Estimated by a model fitted to DFT

| Formula | Method | Remark | Work of separation W<sub>sep</sub> [J/m²] |
|---|---|---|---|
| PdCoO<sub>2</sub>(01-15) deposited on AlN(11-20) | estimated r²SCAN+rVV10 | this method failed a lab check: work of separation | 1.96 |
| KO(111) deposited on In<sub>4</sub>Sn<sub>3</sub>O<sub>12</sub>(001) | estimated r²SCAN+rVV10 | - | 0.96 |
| Pm-3m KMnF3(100) on I41/a BaWO4(001) | estimated r²SCAN+rVV10 | - | 0.92 |
| cubic GaN(100) deposited on GaSb(100) | estimated r²SCAN+rVV10 | - | 3.02 |